{"compound": "Au(001) on Ta₂O₅(110) (B-type pentoxide structure)", "method": "ML-r2SCAN+rVV10 with HSE06 band edges", "n-SBH [eV]": 2.53}
{"compound": "Au(111) on La2SiO5(100) (X1 oxyorthosilicate structure)", "method": "ML-r2SCAN+rVV10 with HSE06 band edges", "n-SBH [eV]": 3.83}
{"compound": "Ru(0001) on KBr(110) (rock salt structure)", "method": "ML-r2SCAN+rVV10 with HSE06 band edges", "n-SBH [eV]": 2.08}
{"compound": "Pd(111) on Ta₂O₅(111) (B-type pentoxide structure)", "method": "ML-r2SCAN+rVV10 with HSE06 band edges", "n-SBH [eV]": 1.67}